Rough figures, taken from calculations and perturbed at random

Task: estimate the approximate HSE06 result for a V<sub>Al</sub>-H<sub>i</sub> pair in α-alumina [R-3c, No. 167] (remark: the host may rearrange around v_Al–H_i(+2); the host may rearrange around v_Al–H_i(+1)).
Answer: double donor level (+/2+) above E<sub>v</sub> 1.07 eV